Estimates from a network trained on simulations for possibly hypothetical materials (not simulated directly).

## C19H15BrBi2O [P-1]
ML-r2SCAN+rVV10 results
electron effective mass: 4.0 m₀

## BeAl3Si16N25 [P2/c]
ML-r2SCAN meta-GGA results
electron effective mass: 0.56 m₀

## Y(NH3)(BH4)3 (monoammine yttrium borohydride) [Cmc21]
ML-r2SCAN+rVV10 results
electron effective mass: 1.22 m₀

## C14H16N2Se2 [P21/c]
ML-r2SCAN+rVV10 results
electron effective mass: 3.4 m₀

## FrKAgNbS4 [C2/c]
ML-r2SCAN+rVV10 results
electron effective mass: 3.4 m₀

## MgSb2Te4 [P-3m1]
ML-r2SCAN+rVV10 results
electron effective mass: 0.236 m₀

## Ac2FeAlO6 [C2/m]
ML-r2SCAN+U results
electron effective mass: 8.6 m₀

## rubidium bismuth vanadium oxide Rb3BiV2O8 [P-3m1]
ML-r2SCAN meta-GGA results
electron effective mass: 3.2 m₀

## BaMo2O4(PO4)2 [P21/c]
ML-r2SCAN meta-GGA results
electron effective mass: 10.4 m₀

## NaBaAlTe3 [C2/m]
ML-r2SCAN+rVV10 results
electron effective mass: 0.46 m₀

## Cs2CeUTe4 [P2/m]
ML-r2SCAN+rVV10 results
electron effective mass: 4.0 m₀

## lithium chromium tin sulfide Li2Cr2SnS6 [C2/m]
ML-r2SCAN meta-GGA results
electron effective mass: 2.29 m₀

## lithium beryllium chloride Li2BeCl4 [Ia-3d]
ML-r2SCAN meta-GGA results
electron effective mass: 0.49 m₀

## H5C5SN [P2/m]
ML-r2SCAN+rVV10 results
electron effective mass: 3.0 m₀

## Li4GeAs2O12 [Cm]
ML-r2SCAN meta-GGA results
electron effective mass: 2.01 m₀

## silver cesium niobium sulfide AgCs2NbS4 [P-421c]
ML-r2SCAN+rVV10 results
electron effective mass: 1.98 m₀